| Formula | Space group | System | Method | Remark | Result |
|---|---|---|---|---|---|
| In0.3125Al0.6875As0.3125Sb0.6875/InP on GaSb(001) | - | - | ML-HSE06 + spin-orbit coupling | this method failed a lab check | conduction band offset (InP relative to In0.3125Al0.6875As0.3125Sb0.6875) -0.80 eV |
| lanthanum(III) telluride | Fddd, #70 | substitutional Ni impurity at the La site, optimal growth conditions for forming the defect | ML-r2SCAN with HSE06 band edges | further charges may be stable | defect formation enthalpy with the Fermi energy at midgap 2.09 eV |
| Ba4TiInO8 | P312, #149 | neutral Ba vacancy, μ_Ba at the Ba-rich limit | ML-DFT-r2SCAN | - | formation enthalpy 7.55 eV |
| HfSe3(001) [P21/m]/Cu2CdSnTe4(101) [I-42m] | - | - | ML-r2SCAN+rVV10 | this method failed a lab check | ideal work of separation 0.24 J/m^2 |
| Al3Zn4PS2BrCl9 (001) surface | I-42m, #121 | - | ML-DFT-r2SCAN | - | valence band maximum below the vacuum level 6.68 eV |
| ErAu on CdZnTe2(110) | - | - | ML-DFT-r2SCAN | - | interfacial energy γ -0.26 J/m^2 |
| a-Zr–Ti–Ta–O (29.19 at.% Zr, 2.99 at.% Ti, 1 at.% Ta and 66.83 at.% O) | - | - | ML-r2SCAN with HSE06's shift | a learned potential made the glass; this method failed a lab check | predicted Tauc gap 4.59 eV |
| Sc6GaZn (010) surface | Pnnm, #58 | - | ML-DFT-r2SCAN | - | surface formation energy 1.33 J/m^2 |